Calculated results with some random noise added

When Al on the Hf sublattice and substitutional Ta on the Hf site side by side in monoclinic HfO2 (space group P21/c) is calculated with approximate HSE06, the ε(0/-1) measured down from the conduction band edge is 1.4 eV.